ML estimates for real and hypothetical materials (not first-principles results).

Calculations on trigonal Sr₉PaPt₆CN₆ in No. 157 with ML-r²SCAN yield an estimated band gap of 0.0 eV.
Calculations on a rhombohedral Fe₄CoAl₂(11-20) slab in No. 166 with ML-r²SCAN yield an energy of adsorption of OH (r²SCAN meta-GGA) of -1.1 eV.